Ca_Ga in monoclinic InGa6GeAsS7 (Cm) was studied in ML-DD-RSH-CAM (remark: further charges may be stable), where its transition level below conduction band (0/-1) equals 1.49 eV. Within ML-DD-RSH-CAM, S_N in c-boron nitride (remark: further charges may be stable) is found to have a transition level below conduction band (0/-1) of 0.42 eV. Within ML-r2SCAN with HSE06 band edges, In on P's site in MnP4 (Cc) (remark: further charges may be stable) is found to have a transition level below conduction band (0/-1) of 0.99 eV. Mg_Ga in tetragonal Ga2GeSe (I-42d) was studied in ML-HSE06 (remark: further charges may be stable), where its transition level below conduction band (0/-1) equals 0.83 eV. H_i in monoclinic TmMoO4F (C2/m) was studied in ML-HSE06 (remark: further charges may be stable; 4f levels left out), where its transition level below conduction band (0/-1) equals 0.28 eV. C_Sb in half-Heusler DyPtSb was studied in ML-r2SCAN with HSE06 band edges (remark: further charges may be stable; 4f levels left out), where its transition level below conduction band (0/-1) equals 0.73 eV. Mg_Ga in tetragonal ordered Ga0.75Al0.25P (I-42m) was studied in ML-r2SCAN with HSE06 band edges (remark: further charges may be stable), where its transition level below conduction band (0/-1) equals 2.26 eV. Within ML-r2SCAN with HSE06 band edges, N_O in monoclinic Ag6W3O8(TeO3)4 (C2/c) (remark: further charges may be stable) is found to have a transition level below conduction band (0/-1) of 2.85 eV. Within ML-r2SCAN with HSE06 band edges, V_In in tetragonal MgIn2SiP4 (I-4) (remark: further charges may be stable) is found to have a transition level below conduction band (0/-1) of 1.06 eV. Fe_Zr in monoclinic zirconia (P21/c) was studied in ML-r2SCAN with HSE06 band edges (remark: further charges may be stable), where its transition level below conduction band (0/-1) equals 4.08 eV. V_Li in monoclinic AuLi2PSe4 (C2/m) was studied in ML-r2SCAN with HSE06 band edges (remark: further charges may be stable), where its transition level below conduction band (0/-1) equals 1.53 eV. Se_Cl in tetragonal gold(I) chloride (I41/amd) was studied in ML-DD-RSH-CAM (remark: further charges may be stable), where its transition level below conduction band (0/-1) equals 1.39 eV. Al_Si in monoclinic dibarium trisilicate (P21/c) was studied in ML-r2SCAN with HSE06 band edges (remark: further charges may be stable), where its transition level below conduction band (0/-1) equals 5.09 eV. Within ML-r2SCAN+rVV10 with HSE06 band edges, N_Se in hexagonal RbYSe2 (P-62c) (remark: further charges may be stable) is found to have a transition level below conduction band (0/-1) of 2.22 eV. As_Se in orthorhombic CuP2Se (Pbca) was studied in ML-HSE06 (remark: further charges may be stable), where its transition level below conduction band (0/-1) equals 0.80 eV. Within ML-r2SCAN with HSE06 band edges, Mn_Se in tetragonal ZnBeSe2 (I-42d) (remark: further charges may be stable) is found to have a transition level below conduction band (0/-1) of 1.47 eV. Se on S's site in NaLaGa4S8 (Fddd) was studied in ML-r2SCAN with HSE06 band edges (remark: further charges may be stable), where its transition level below conduction band (0/-1) equals 0.20 eV. P_Te in orthorhombic ZrGeTe4 (Cmc21) was studied in ML-HSE06 (remark: further charges may be stable), where its transition level below conduction band (0/-1) equals 0.70 eV. Within ML-HSE06, S_Cl in orthorhombic tungsten dichloride dioxide (Pmc21) (remark: further charges may be stable) is found to have a transition level below conduction band (0/-1) of 0.87 eV. Sn_As in monoclinic RhSbAs (P21/c) was studied in ML-r2SCAN with HSE06 band edges (remark: further charges may be stable), where its transition level below conduction band (0/-1) equals 0.55 eV. Se_Al in monoclinic Ag2Al2SeS3 (C2) was studied in ML-r2SCAN with HSE06 band edges (remark: further charges may be stable), where its transition level below conduction band (0/-1) equals 1.55 eV. Within ML-HSE06, Si on P's site in FeP4 (P21/c) (remark: further charges may be stable) is found to have a transition level below conduction band (0/-1) of 1.21 eV. Within ML-DD-RSH-CAM, C_Se in monoclinic GeSeS (P21/c) (remark: further charges may be stable) is found to have a transition level below conduction band (0/-1) of 1.34 eV. Cd_Ge in tetragonal CdGeSe2 (I-42d) was studied in ML-r2SCAN with HSE06 band edges (remark: further charges may be stable), where its transition level below conduction band (0/-1) equals 0.03 eV. Within ML-DD-RSH-CAM, Mg_Ga in tetragonal AgGaSiS4 (I-4) (remark: further charges may be stable) is found to have a transition level below conduction band (0/-1) of 3.29 eV. Sb_Ge in monoclinic Ge2SiSe6 (C2/c) was studied in ML-HSE06 (remark: further charges may be stable), where its transition level below conduction band (0/-1) equals 0.90 eV. B_C in cubic Y4C3 (I-43d) was studied in ML-DD-RSH-CAM (remark: further charges may be stable), where its transition level below conduction band (0/-1) equals 0.94 eV. Within ML-r2SCAN+rVV10 with HSE06 band edges, N_S in hexagonal ordered W0.5Mo0.5S2 (P-6m2) (remark: further charges may be stable) is found to have a transition level below conduction band (0/-1) of 1.14 eV. Ni on Zn's site in Zn2Si2AsP3 (C2) was studied in ML-r2SCAN with HSE06 band edges (remark: further charges may be stable), where its transition level below conduction band (0/-1) equals 0.84 eV. Within ML-HSE06, N_O in monoclinic tin(II) monofluorophosphate (P21/c) (remark: further charges may be stable) is found to have a transition level below conduction band (0/-1) of 3.40 eV. Within ML-HSE06, F on Se's site in SiSe2 (Ibam) (remark: further charges may be stable) is found to have a transition level below conduction band (0/-1) of 0.80 eV. Within ML-DD-RSH-CAM, holmium replacing copper in lead lanthanum copper sulfide (PbLaCuS<sub>3</sub>) (Pnma) (remark: further charges may be stable; 4f levels left out) is found to have a transition level below conduction band (0/-1) of 0.13 eV.